Approximate values from a learned model for known or invented materials (not calculations)

| compound | symmetry | case | theory | remark | result |
|---|---|---|---|---|---|
| monoclinic FeNbTe5 | P21/m | - | ML-r²SCAN+rVV10 | - | E_f -0.28 eV per atom |
| monoclinic Zr3PbS8 | Pm | N atom occupying a S lattice site (N_{S}) | ML-hybrid DFT (HSE06) | further charges may be stable | ε(-/0) − E_v 0.10 eV |
| tetragonal K6PbSe4 | I41/a | one lead and one selenium atom with their lattice sites swapped, charge: 0 | ML-DFT (r2SCAN) | - | formation energy of a close antisite pair 2.84 eV |
| ScRh3/Si(111) metal-semiconductor junction | - | - | ML-r²SCAN with HSE06 band edges | this method failed a lab check | n-type Schottky barrier height 0.55 eV |
| CoMn2Ga | P4/mmm | - | ML-DFT (r2SCAN) | - | r2SCAN plasma frequency 3.89 eV |
| amorphous Ge31Si19As16Se34 | - | - | ML-r²SCAN+D3 | a learned potential made the glass | formation energy per atom (ΔE_f) -0.08 eV per atom |
| Nb | - | isolated Ti impurity | ML-DFT (r2SCAN) | - | solution enthalpy referenced to the pure solute element 0.20 eV |
| amorphous SiO2/HfO2 with an oxide layer of 50% Ba and 50% Al | - | - | ML-DFT (r2SCAN) | a learned potential made the glass; this method failed a lab check; the HfO2 is largely crystalline | shift in threshold voltage -0.733 V |